Estimates, from a fitted model

For each compound: ML-estimated lattice thermal conductivity [W m⁻¹ K⁻¹]; ML-estimated atomic volume [Å³]; ML-estimated linear expansion coefficient [10⁻⁶/K]
ScCRu0.03Pt1.97: 4.0 13.82 10
FeCoBi: 3.7 16.38 14
Ag0.01Bi1.7Sb0.3Te2Se: 0.8 31.9 16
Pr0.9Fe0.16Mo3.84Sb12: 1.5 23.4 12
H6O12N13: 1.8 11.20 35
LiNbSn: 5.9 18.02 14
NbMg2Bi2: 2.0 25.1 14
GeBi3GaTe7: 0.46 31.0 17
DySb0.97As0.03: 6.3 29.1 11
GeSb2P4: 3.3 22.7 11
Zr5AlSb2: 5.8 21.4 10
orthorhombic RbGaCl3 (Pnma, #62): 0.65 29.4 30
SrCd9AgSb7: 0.59 27.8 17
Nb0.792Ni0.008CoSb: 4.1 17.84 9
cubic GeSeS (F-43m, #216): 2.9 26.1 12
CsLiS: 1.4 26.5 31
Ge0.85Sn0.15Se: 1.0 24.0 14
K5SnP3: 0.8 31.3 28
cubic Rb3ErBr6 (Fm-3m, #225): 0.48 39.1 34
Ba5In2Sb6: 0.72 36.9 16
Na6GaSb3: 0.66 29.3 29
Ta0.85Cu0.08Ni0.92Sb: 2.9 17.70 9
K10Zn4Ge4Se17: 0.73 28.4 28
Cs11Zn2Sb5: 0.29 45.1 34